## Ti35Nb5GaSb23 (space group I4/mmm)
ML-r2SCAN results
plasma frequency ω<sub>p</sub>: 1.9 eV

## ScSnIn6 (space group P4/mmm)
ML-r2SCAN results
plasma frequency ω<sub>p</sub>: 6.1 eV